# ML estimates for materials that may not exist (not calculations)

[ML-DFT-r2SCAN] cubic RhBiS (P2_13) (remark: without LO-TO splitting): highest Γ-point phonon frequency = 312 cm^-1
[ML-DFT-r2SCAN] cubic Cr5LiSe8 (F-43m) (remark: without LO-TO splitting): highest Γ-point phonon frequency = 312 cm^-1
[ML-r²SCAN+rVV10] tetragonal ZnMgTe2 (I-42d) (remark: without LO-TO splitting): highest Γ-point phonon frequency = 263 cm^-1
[ML-DFT-r2SCAN] triclinic Sn2NiCa3P2O13 (P-1) (remark: without LO-TO splitting): highest Γ-point phonon frequency = 1032 cm^-1
[ML-DFT-r2SCAN] monoclinic La10SbNb9O40 (P2) (remark: without LO-TO splitting): highest Γ-point phonon frequency = 847 cm^-1
[ML-r²SCANh] MnZn7SnTe7O24 (C2) (remark: without LO-TO splitting): highest Γ-point phonon frequency = 797 cm^-1
[ML-DFT-r2SCAN] monoclinic Ta2ZnO6 (C2/m) (remark: without LO-TO splitting): highest Γ-point phonon frequency = 872 cm^-1
[ML-DFT-r2SCAN] hexagonal MgKPO4 (P6_3) (remark: without LO-TO splitting): highest Γ-point phonon frequency = 1152 cm^-1
[ML-r²SCAN+rVV10] TiTe2 (P-3m1) (remark: without LO-TO splitting): highest Γ-point phonon frequency = 262 cm^-1
[ML-r²SCAN+rVV10] monoclinic BiSb3Te6 (C2/m) (remark: without LO-TO splitting): highest Γ-point phonon frequency = 164 cm^-1
[ML-r²SCAN+rVV10] trigonal In6Sc4LuYSe12 (P-31m) (remark: without LO-TO splitting): highest Γ-point phonon frequency = 268 cm^-1
[ML-r²SCAN+U] Hg2FeSbO6 (P21/c) (remark: without LO-TO splitting): highest Γ-point phonon frequency = 688 cm^-1